Calculated results with some random noise added

AlAs in F-43m, Li(i) [+1], zinc-blende by approximate r2SCAN -> activation energy for migration (in all three dimensions) 0.78 eV